Surrogate-model predictions

Crystal	Symmetry	System	Theory	Remark	Result
germanium	-	nearest-neighbor pair of Ga substituting for Ge and a Cl atom occupying a Ge site	ML-estimated HSE06	-	fixed-charge binding energy (q = 0) 1.03 eV
polar orthorhombic HfO2	-	S_O-Ta_Hf complex	ML-HSE06	shallow levels aren't counted	0/-1 ionization level above the VBM 4.87 eV
Hf0.5Zr0.5O2 in hafnia's polar orthorhombic form, with Hf and Zr in alternate (001) planes	-	V_Hf-F_i complex	ML-estimated HSE06	-	complex binding energy for total charge 0 1.87 eV
α-Al2O3	-	S on the O sublattice paired with substitutional Ge on the Al site at nearest-neighbour distance	estimated HSE06	-	binding energy (attraction positive) for Ge_Al(+1) + S_O(+2) → Ge_Al–S_O(+3) -0.56 eV
4H-SiC	-	N_Si-F_i pair	surrogate HSE06	-	binding energy evaluated at mid-gap 1.57 eV
monoclinic ZrO2	P21/c	La substituting for Zr paired with W in place of one Zr atom	estimated HSE06	-	binding energy (positive if they attract) (La_Zr(-1) + W_Zr(+2) → La_Zr–W_Zr(+1)) 0.67 eV
c-Si	-	Fe atom at an interstitial site next to a H atom at an interstitial site	ML-predicted HSE06	-	complex binding energy with E_F at mid-gap 1.07 eV
bulk hexagonal BN	-	Ba at a B site next to Na on the B site	ML-estimated HSE06	-	binding energy (Fermi level at the conduction band's bottom) -1.53 eV
bixbyite In2O3	-	nearest-neighbor pair of interstitial Ni and Zr in place of one In atom	ML-estimated HSE06	-	binding energy of the pair in charge state +2 -0.45 eV
zinc-blende GaAs	F-43m	first-neighbour pair formed by an extra Ga atom between lattice sites and the Mg-on-Ga substitution	ML-predicted HSE06	-	defect-pair binding energy for Mg_Ga(-1) + Ga_i(+1) → Mg_Ga–Ga_i(0) 0.59 eV